Estimates, from a fitted model

# ML-estimated direct bandgap [eV]
Li₂Eu₃Si₂S₈ 2.26
barium cobalt oxide BaCo₂O₄ 1.96
Bi0.24TeP0.76 0.41
cesium palladium oxide Cs₂PdO₂ 2.36
Cs₂AgBiBr₁.₂₁I₄.₇₉ 2.07
Nb0.2Hf0.8P0.5O1.5 1.57
ytterbium indium oxide Yb₀.₀₄In₁.₉₆O₃ 3.31
Ba3IrCdO6 0.97
NdSeI 2.82
Sb₂Pb₂S₅ 1.51
CaSi₃P₃ 1.59
rhombohedral molybdenum nitride MoN₂ (#166) 1.74
Eu₂SeO₆ 2.53
magnesium tantalum sulfide Mg₄Ta₂S₉ 2.11
SrMg₃In₇AgSe₁₅ 1.91
NdGa₄O₇Br 5.02
Ba2Cd4SiTe4S4 2.34
Al3.95In0.05Se3 1.72
CsSrAsS₄ 3.06
aluminum indium gallium arsenide Al₄In₅GaAs₁₀ 1.53
monoclinic Hf₀.₅Ta₀.₄₉N₀.₅O₁.₅₁ (#14) 2.82
SrErCuSe₂.₈₅O₀.₁₅ 2.29
AgCl0.85Br0.15 4.40
Ba₃Ag₂Ge₂S₈ 2.98